Surrogate-model predictions

ML-r2SCAN+rVV10 predicts that Fd-3m MgCu2 (110) on a Pm-3m CuAu3 (111) substrate has a work of separation of 2.72 J/m².

ML-r2SCAN+rVV10 predicts that Fm-3m Pt(100) on Cmc21 K2Se3(110) (remark: this method failed a lab check: work of separation) has a work of separation of 1.81 J/m².

ML-r2SCAN+rVV10 gives I4/mmm Pt2Si (101) on a Fm-3m SnF3 (111) substrate (remark: this method failed a lab check: work of separation) a work of separation of 0.52 J/m².

ML-r2SCAN+rVV10 gives P6_3/mmc PtSb (10-10) on a Pnma LaScO3 (001) substrate (remark: this method failed a lab check: work of separation) a work of separation of 0.78 J/m².

ML-r2SCAN+rVV10 gives Fm-3m YP(100) on Fm-3m Rh(111) a work of separation of 2.91 J/m².

ML-r2SCAN+rVV10 gives the MnP-type PdSi (111)/NiAl (110) interface (remark: this method has passed no lab check, and failed one on pairs that react) a work of separation of 2.49 J/m².

ML-r2SCAN+rVV10 predicts that P6/mmm SrPd5 (11-21) on a R-3m La2GeI2 (0001) substrate (remark: this method failed a lab check: work of separation) has a work of separation of 0.72 J/m².

ML-r2SCAN+rVV10 predicts that I4/mmm Ca2ZnN2 (001) on an I4/mmm SrO2 (001) substrate has a work of separation of 1.23 J/m².

ML-r2SCAN+rVV10 gives Fm-3m Na2Te (110) on a P4mm BaTiO3 (110) substrate a work of separation of 0.93 J/m².

ML-r2SCAN+rVV10 gives Fm-3m Ag (111) on a P-31m SrSb2O6 (10-11) substrate (remark: this method failed a lab check: work of separation) a work of separation of 0.87 J/m².

ML-r2SCAN+rVV10 gives P6/mmm SrAg5 (11-21) on a Pnma Pt2Ge3 (100) substrate a work of separation of 2.02 J/m².

ML-r2SCAN+rVV10 predicts that Im-3m Ra (100) on a Cmce Bi2TeO6 (010) substrate (remark: this method failed a lab check: work of separation) has a work of separation of 2.47 J/m².

ML-r2SCAN+rVV10 predicts that Fm-3m Al (111) on a F-43m InAs (111)A substrate (remark: this method failed a lab check: work of separation) has a work of separation of 1.07 J/m².

ML-r2SCAN+rVV10 gives P6_3/mcm Zr5Ge3 (10-10) on an I4/mcm Mo2B (001) substrate a work of separation of 4.38 J/m².

ML-r2SCAN+rVV10 gives Pm-3m Pd3Sn (111) on a P6_3/mmc Ti2InN (0001) substrate a work of separation of 4.25 J/m².

ML-r2SCAN+rVV10 predicts that P4_2/mnm CoGa3 (100) on a Pm-3m TiRu (100) substrate has a work of separation of 4.38 J/m².

ML-r2SCAN+rVV10 predicts that the δ-MoN-type MoN (0001)/Ag (111) interface (remark: this method has passed no lab check, and failed one on pairs that react) has a work of separation of 1.75 J/m².

ML-r2SCAN+rVV10 gives P63/mmc Sr(0001) on P63/mmc Tm(0001) a work of separation of 1.48 J/m².

ML-r2SCAN+rVV10 gives I4/mmm K2MgH4 (001) on a Fm-3m CaF2 (111) substrate a work of separation of 0.24 J/m².

ML-r2SCAN+rVV10 gives Cmc2_1 WP2 (010) on a R-3m AgInO2 (01-12) substrate (remark: this method failed a lab check: work of separation) a work of separation of 1.31 J/m².

ML-r2SCAN+rVV10 predicts that Pnma Pt2Ge3 (201) on a Pm-3m Ni3Si (100) substrate has a work of separation of 3.95 J/m².

ML-r2SCAN+rVV10 gives Cmcm ZrSi2(010) on P21/c NdS2(010) (remark: this method failed a lab check: work of separation) a work of separation of 2.11 J/m².

ML-r2SCAN+rVV10 predicts that I4_1/amd WB (112) on a R32 Ni3S2 (10-11) substrate has a work of separation of 2.43 J/m².

ML-r2SCAN+rVV10 gives Fm-3m VH2 (111) on a R-3m GaGeTe (0001) substrate (remark: this method failed a lab check: work of separation) a work of separation of 0.37 J/m².